Estimated by a model fitted to DFT

[estimated r2SCAN+rVV10] PbBr2 (001) (Pnma) covered by WP2 (010) (Cmc21) (remark: this method failed a lab check: work of separation): interface separation energy = 0.3 J m-2
[estimated r2SCAN+rVV10] LaRh (001) (Cmcm) covered by TaN (100) (Fm-3m): interface separation energy = 1.8 J m-2
[estimated r2SCAN+rVV10] ThNiSn (110) (F-43m) covered by MgGeAs2 (110) (I-42d): interface separation energy = 1.67 J m-2
[estimated r2SCAN+rVV10] Gd2BiO2 (101) (I4/mmm) covered by TaO2 (110) (P42/mnm): interface separation energy = 2.26 J m-2
[estimated r2SCAN+rVV10] RbHoSe2 (10-11) (R-3m) covered by CrB (111) (Cmcm) (remark: this method failed a lab check: work of separation): interface separation energy = 0.86 J m-2
[estimated r2SCAN+rVV10] Ca2V2O7 (101) (P-1) covered by CaMoO4 (112) (I41/a): interface separation energy = 0.85 J m-2
[estimated r2SCAN+rVV10] Sn(100) on MgAl2O4(001) (spinel structure) (remark: this method failed a lab check: a work of adhesion's change between two substrates): work of interfacial separation per unit area = 0.46 J m-2
[estimated r2SCAN+rVV10] YB4 (001) (P4/mbm) covered by MnAl (001) (P4/mmm): interface separation energy = 4.21 J m-2
[estimated r2SCAN+rVV10] MgGeP2 (110) (I-42d) covered by ZrGeTe4 (010) (Cmc21): interface separation energy = 0.37 J m-2
[estimated r2SCAN+rVV10] LaSeF (0001) (P63/mmc) covered by CaMg2Bi2 (0001) (P-3m1): interface separation energy = 0.78 J m-2
[estimated r2SCAN+rVV10] AlSb (110) (F-43m) covered by VNi3 (101) (I4/mmm) (remark: this method failed a lab check: work of separation): interface separation energy = 3.29 J m-2
[estimated r2SCAN+rVV10] NdN (100) (Fm-3m) covered by PbTi3O7 (100) (P21/m): interface separation energy = 1.21 J m-2
[estimated r2SCAN+rVV10] Nb6C5 (11-1) (C2/m) covered by Mo2C (010) (Pbcn): interface separation energy = 4.66 J m-2
[estimated r2SCAN+rVV10] LuPO4 (110) (I41/amd) covered by LaSb (100) (Fm-3m) (remark: this method failed a lab check: work of separation): interface separation energy = 0.48 J m-2
[estimated r2SCAN+rVV10] MgAl2O4 (100) (Fd-3m) covered by LiCoO2 (10-14) (R-3m): interface separation energy = 2.06 J m-2
[estimated r2SCAN+rVV10] W (100) (Im-3m) covered by SiTe2 (0001) (P-3m1): interface separation energy = 3.38 J m-2
[estimated r2SCAN+rVV10] interface between La (111) and YSi (010) (CrB structure) (remark: this method has passed no lab check, and failed one on pairs that react): work of interfacial separation per unit area = 1.78 J m-2
[estimated r2SCAN+rVV10] SnSb2Te4 (0001) (R-3m) covered by LaPd3 (111) (Pm-3m) (remark: this method failed a lab check: work of separation): interface separation energy = 1.32 J m-2
[estimated r2SCAN+rVV10] Ni3Sn4 (001) (C2/m) covered by V3B2 (100) (P4/mbm): interface separation energy = 3.83 J m-2
[estimated r2SCAN+rVV10] Zr3Te (110) (I-4) covered by FeRh (100) (Pm-3m): interface separation energy = 4.13 J m-2
[estimated r2SCAN+rVV10] Mo3B2 (201) (P4/mbm) covered by YSi (010) (Cmcm): interface separation energy = 2.68 J m-2
[estimated r2SCAN+rVV10] ZrSi2 (021) (Cmcm) covered by VB (001) (Cmcm): interface separation energy = 3.77 J m-2
[estimated r2SCAN+rVV10] Si2N2O (100) (Cmc21) covered by Cu2HgGeS4 (103) (I-42m): interface separation energy = 1.68 J m-2
[estimated r2SCAN+rVV10] ScAlO3 (100) (Pnma) covered by TaSb2 (20-1) (C2/m) (remark: this method failed a lab check: work of separation): interface separation energy = 0.73 J m-2
[estimated r2SCAN+rVV10] SrMg2Sb2 (0001) (P-3m1) covered by Ta2B (001) (I4/mcm) (remark: this method failed a lab check: work of separation): interface separation energy = 1.63 J m-2
[estimated r2SCAN+rVV10] Co3O4 (100) (Fd-3m) covered by Pt2Si3 (10-10) (P63/mmc) (remark: this method failed a lab check: work of separation): interface separation energy = 3.29 J m-2
[estimated r2SCAN+rVV10] P-6m2 LiPd(10-11) on I41/a CaZnF4(101) (remark: this method failed a lab check: work of separation): interface separation energy = 1.98 J m-2
[estimated r2SCAN+rVV10] F-43m InSb(100) on P-4m2 InGaSb2(100) [zincblende (110)]: interface separation energy = 0.94 J m-2
[estimated r2SCAN+rVV10] CuAu3 (100) (Pm-3m) covered by PdCoO2 (0001) (R-3m): interface separation energy = 3.86 J m-2
[estimated r2SCAN+rVV10] Li2Te (110) (Fm-3m) covered by Mo2GaC (10-10) (P63/mmc) (remark: this method failed a lab check: work of separation): interface separation energy = 0.82 J m-2
[estimated r2SCAN+rVV10] R-3m Ba2NF(01-12) on P-62m CaAgP(10-10): interface separation energy = 1.21 J m-2
[estimated r2SCAN+rVV10] Fm-3m ScSb(100) on Fm-3m La(100): interface separation energy = 1.7 J m-2